## trigonal Ca₃Co₃O₁₄SbSi₂(10-10) surface [P321], from the bulk band edges
ML-r²SCAN+U results
valence band maximum below the vacuum level: 7.59 eV

## DyZr2B12Ir12 [P312]
ML-r2SCAN meta-GGA results
shear modulus G: 97 GPa

## Ca7GeH2 [Fm-3m]
ML-r²SCAN, from the Fermi surface results
mean plasma energy ħω_p: 1.93 eV

## Ba2Al3Cu [I4/mmm], (103) surface
ML-r2SCAN meta-GGA results
vacuum work function: 2.65 eV

## PtSiO4 [Cm]
ML-r2SCAN meta-GGA results
static dielectric constant ε0: 7.8

## tetragonal BN₄PZn₂ [I-4]
ML-r2SCAN meta-GGA results
B0: 240 GPa

## interface of β-Ga₀.₇₅Al₁.₂₅O₃ with β-In₀.₅Al₀.₅GaO₃, strained to β-Al₀.₂₅In₀.₂₅Ga₁.₅O₃ (010)
an ML model of a dielectric-dependent hybrid + SOC results
remark: this method failed a lab check
conduction-band offset (second layer minus the first layer): -1.32 eV

## triclinic BaFe₅Gd₃K₂MnO₁₅ [P-1]
ML-r2SCAN meta-GGA results
shear modulus G: 58 GPa

## Tb2In2Cu [Immm], (011) surface
ML-r2SCAN meta-GGA results
vacuum work function: 3.72 eV

## cubic BaMnS₅Sc₂ [Pm-3m], interstitial Ba (Baᵢ) diffusion, ion charge: 1, path: the easiest
ML-HSE06 on a learned potential's paths results
Em: 1.09 eV

## Tb2Pt2O7 [Fd-3m]
ML-GW (G₀W₀@r²SCAN) results
remark: 4f levels left out
estimated electronic band gap: 3.02 eV

## BaV2(P2Se7)2 [P-1], at 300 K
ML-r²SCAN+U results
monoisotopic lattice thermal conductivity: 0.66 W/mK